Estimates, from a fitted model

For each compound: ML-estimated compression modulus [GPa]; ML-estimated formation enthalpy [eV per atom]
Eu$_{2}$PO$_{2}$ | 74 -2.74
YB$_{2}$Ni$_{3}$ | 180 -0.52
BAsS$_{4}$ | 18 -0.30
Nb0.5Ti0.5FeSb | 140 -0.41
Al$_{0.95}$Ga$_{0.05}$Sb$_{0.4}$As$_{0.6}$ | 67 -0.44
Sr$_{2}$BiRuO$_{6}$ | 120 -2.06
LiAuOs$_{2}$ (P-6m2, hexagonal) | 210 0.03
Sr$_{3}$Te$_{2}$O$_{9}$ (C2/c, monoclinic) | 110 -2.28
Ta$_{2}$TeIBrO$_{8}$ | 46 -1.96
HoH$_{1.4}$O$_{0.6}$ | 100 -1.73
Ba$_{3}$Bi$_{2}$In$_{2}$Zn$_{3}$O$_{12}$ | 100 -2.05
TiNbAsPd | 170 -0.71
CrTeBr (Pmmn) | 18 -0.67
SmAlTe3 | 34 -1.15
Gd$_{6}$BeHg$_{3}$Te$_{13}$ | 41 -1.13
CrC$_{2}$ | 220 0.20
TbTlS$_{2}$ | 48 -1.67
Lu$_{6}$Ti$_{8}$O$_{19}$ | 170 -3.42
Na$_{4}$Ge$_{24}$ | 58 -0.02
Sn$_{0.95}$Ge$_{0.05}$Mo$_{6}$S$_{8}$ | 80 -0.70
Al0.62Ga0.38PO4 | 34 -2.80
Hf2W | 140 -0.06
Mg$_{0.4}$Zn$_{0.6}$CN$_{2}$ | 71 -0.37
RbAlSnO4 | 57 -2.49
Ta$_{0.2034}$GeP$_{0.015}$C$_{0.8136}$ | 120 0.21
CaZn$_{2}$H$_{16}$Cl$_{6}$O$_{8}$ | 23 -1.27
SrZnMo$_{2}$O$_{6}$ | 160 -2.27
Hf$_{0.95}$Ta$_{0.05}$ (Im-3m, cubic) | 100 -0.03
Ho$_{2}$CaGa$_{2}$O$_{7}$ | 150 -3.18
AgIn$_{2}$P$_{3}$ (F-43m, cubic) | 68 -0.21
LiMgF$_{3}$ | 90 -3.63
Ga14H4Br9.9I0.1 (P-1) | 19 -0.59